RbCuS3 in P2_1/c was studied in ML-r²SCAN, where its CBM effective mass equals 1.22 m0.
Within ML-r²SCAN, BaMgB12 in Fm-3m is found to have a CBM effective mass of 0.28 m0.
Within ML-HSE06 with spin-orbit coupling where it matters, over all directions, Ge2BP in R3m is found to have a CBM effective mass of 0.255 m0.
Within ML-r²SCAN+rVV10, FrLiMgTe2 in P6_3 is found to have a CBM effective mass of 0.264 m0.
Within ML-r²SCAN, K3AsO3Se in P2_1/m is found to have a CBM effective mass of 0.47 m0.
Na2Zn4Ag3Bi2F19 in P6_3 was studied in ML-r²SCAN, where its CBM effective mass equals 1.59 m0.
Within ML-r²SCAN+U+rVV10, Ni2CoMoO6 in Pna2_1 is found to have a CBM effective mass of 5.5 m0.
Within ML-r²SCAN+rVV10, NaK2Br3 in P-3m1 is found to have a CBM effective mass of 0.36 m0.
Within ML-r²SCAN+U, Ca2CoF6 in C2/m is found to have a CBM effective mass of 33 m0.
C3H10Br2N2Pd in Pbcm was studied in ML-r²SCAN+rVV10, where its CBM effective mass equals 1.63 m0.
GaPSSe3 in P1 was studied in ML-r²SCAN, where its CBM effective mass equals 0.75 m0.
Within ML-r²SCAN, Fr2PtSb2 in Cmcm is found to have a CBM effective mass of 0.58 m0.